BaIn5Al in P4/mmm, tetragonal was studied in ML-r2SCAN meta-GGA, where its cohesive energy equals 2.75 eV/atom. NaPb2GdSe4 in P2/m, monoclinic was studied in ML-HSE06 hybrid DFT, where its predicted band gap with spin-orbit coupling equals 1.42 eV.